At the ML-r2SCAN+rVV10 with HSE06 band edges level, Ca₃WO₆ (001) (P2₁/c) with an IrO₂ (110) (P4₂/mnm) overlayer (remark: this method failed a lab check) shows an electron barrier of 1.78 eV.
According to ML-DFT (r2SCAN), In₄Cu₂Sb₄Te₉ (space group Pmma) has a bulk modulus of 34.8 GPa.
According to ML-hybrid DFT (HSE06), Al₀.₁₇Ga₀.₀₉Sb₀.₃₇Te₀.₃₇ glass (remark: a learned potential made the glass) has a predicted gap without tail states of 1.50 eV.
According to ML-DFT (r2SCAN), CaCo₄Sb₁₂ (space group Im-3) has a bulk modulus of 87 GPa.